crystal	symmetry	method	remark	maximum zone-center phonon frequency (no LO-TO splitting) [1/cm]
Mg2SnCN4	P-3m1	ML-r2SCAN	without LO-TO splitting	2240
inverse spinel dizinc stannate	P4_122	ML-r2SCAN+U	without LO-TO splitting	661
W4Ni4Na2GeO16F6	C2/m	ML-r2SCANh	without LO-TO splitting	985
SnZnAsP	R3m	ML-r2SCAN	without LO-TO splitting	331
LiYSrTeSe2	Cmcm	ML-r2SCAN+rVV10	without LO-TO splitting	342
Sr2OCN2	Ibam	ML-r2SCAN	without LO-TO splitting	2120
B2Sb3PSe3S9	Cmm2	ML-HSE06	without LO-TO splitting	917
PrSeO5H	P2_1/c	ML-r2SCAN	without LO-TO splitting	3775